ML estimates for real and hypothetical materials (not first-principles results)

| crystal | method | remark | work of interfacial separation per unit area [J m⁻²] |
|---|---|---|---|
| Ga(010) in contact with orthorhombic perovskite-type CaZrO3(001) | ML-r2SCAN+rVV10 | this method failed a lab check | 1.1 |